Machine-learning estimates, not calculations

When Be at a Si site next to an extra, interstitial N atom in 4H-SiC is calculated with surrogate HSE06, the binding energy for E_F pinned at mid-gap is 1.96 eV.
We ran surrogate r2SCAN on the Cu_Ga-V_Ga pair in the -5 charge state in Ga2O3 (C2/m) (β-phase) and found that its energy barrier for diffusion (excluding formation) is 1.83 eV.